Values estimated by a neural network for real and hypothetical materials (not first-principles results):

compound & symmetry & theory & remark & result \\
\hline
amorphous Ni$_{52}$Pd$_{48}$ & - & ML-r²SCAN & a learned potential made the glass & density 10.45 g/cm³ \\
orthorhombic Mg1 Se4 Zn3 & C222$_1$, No. 20 & ML-r2SCAN+rVV10 & - & formation energy -0.96 eV per atom \\